Predictions of a model fitted to DFT for possibly hypothetical materials (not simulated directly).

Fm-3m Rh(100) on Fm-3m Li2Se(110) | ML-r2SCAN+rVV10 with HSE06 band edges (remark: this method failed a lab check) | E$_{F}$ − E$_{v}$ at the interface 2.4 eV
Fm-3m Al(111) on Pnma LaGaO3(110), fit 3 | ML-r2SCAN+rVV10 with HSE06 band edges (remark: this method failed a lab check) | E$_{F}$ − E$_{v}$ at the interface 3.9 eV
Bi$_{2}$O$_{3}$ (10-1) with an ErAs (100) overlayer | ML-r2SCAN+rVV10 with HSE06 band edges (remark: this method failed a lab check; 4f levels left out) | E$_{F}$ − E$_{v}$ at the interface 2.3 eV
InGaO$_{3}$ (0001) with a Hf (10-11) overlayer | ML-r2SCAN+rVV10 with HSE06 band edges (remark: this method failed a lab check) | E$_{F}$ − E$_{v}$ at the interface 3.7 eV
SrSe (100) with a Ta$_{2}$Se$_{3}$ (10-1) overlayer | ML-r2SCAN+rVV10 with HSE06 band edges (remark: this method failed a lab check) | E$_{F}$ − E$_{v}$ at the interface 0.8 eV
TaRuSb (100) with a Ti (0001) overlayer | ML-r2SCAN+rVV10 with HSE06 band edges (remark: this method failed a lab check) | E$_{F}$ − E$_{v}$ at the interface 0.7 eV
tetragonal BaTiO$_{3}$ (100) with an YSb (100) overlayer | ML-r2SCAN+rVV10 with HSE06 band edges (remark: this method failed a lab check) | E$_{F}$ − E$_{v}$ at the interface 3.2 eV
t-ZrO$_{2}$ (100) with a BaMoO$_{3}$ (110) overlayer, fit 4 | ML-r2SCAN+rVV10 with HSE06 band edges (remark: this method failed a lab check) | E$_{F}$ − E$_{v}$ at the interface 4.0 eV